At the ML-r2SCAN+rVV10 level, BL LiNH3I (remark: this method failed a lab check) shows an energy per unit area required to separate the layers of 0.27 J/m².